Machine-learning estimates, not calculations

S on P's site next to interstitial Mn in zinc-blende InP (F-43m) was studied in ML-HSE, where its pairing energy for E_F at the CBM (positive if bound) equals 0.07 eV. Within surrogate HSE, the (O_Sb + Liᵢ) complex in gallium antimonide (GaSb) is found to have a pairing energy for O_Sb[+] + Liᵢ[+] -> (O_Sb–Liᵢ)[2+] (positive if bound) of 0.04 eV. Within estimated HSE, Ta on W's site next to Ti on W's site in 2H-WS2 (P63/mmc) is found to have a pairing energy for E_F at the CBM (positive if bound) of -1.18 eV. The (Mg_Ge + Sn_Ge) complex in germanium (Ge) was studied in surrogate HSE, where its pairing energy for Mg_Ge[2−] + Sn_Ge[0] -> (Mg_Ge–Sn_Ge)[2−] (positive if bound) equals -0.1 eV. The (Pd_Si + Siᵢ) complex in silicon (Si) was studied in ML-HSE, where its pairing energy for E_F at the CBM (positive if bound) equals 2.32 eV. The (Zr_Be + Niᵢ) complex in wurtzite beryllium oxide (P6₃mc) was studied in ML-estimated HSE, where its pairing energy for Zr_Be[+] + Niᵢ[0] -> (Zr_Be–Niᵢ)[+] (positive if bound) equals 1.13 eV. Within surrogate HSE, the (Hf_Mg + V_Mg) complex in magnesium oxide (MgO) is found to have a pairing energy for Hf_Mg[2+] + V_Mg[0] -> (Hf_Mg–V_Mg)[2+] (positive if bound) of 0.63 eV. Within estimated HSE, the (Br_O + Oᵢ) complex in quartz (silica) (P3₂21) is found to have a pairing energy for neutral defects (positive if bound) of 4.15 eV. Within ML-HSE, the (Si_Sn + Niᵢ) complex in rutile tin dioxide is found to have a pairing energy for Si_Sn[0] + Niᵢ[2+] -> (Si_Sn–Niᵢ)[2+] (positive if bound) of 0.84 eV. Within ML-predicted HSE, the (Sc_Hf + Cuᵢ) complex in ordered Hf₀.₅Zr₀.₅O₂ (Pc) (compositionally ordered alloy) is found to have a pairing energy for Sc_Hf[−] + Cuᵢ[−] -> (Sc_Hf–Cuᵢ)[2−] (positive if bound) of 0.13 eV. The (Ca_Zn + N_O) complex in IGZO (InGaZnO₄) (P2/m) (compositionally ordered alloy) was studied in estimated HSE, where its pairing energy for Ca_Zn[0] + N_O[5+] -> (Ca_Zn–N_O)[5+] (positive if bound) equals -0.28 eV. The (Li_Ga + Ti_Ga) complex in gallium nitride (GaN) was studied in ML-HSE, where its pairing energy for E_F at midgap (positive if bound) equals 1.26 eV.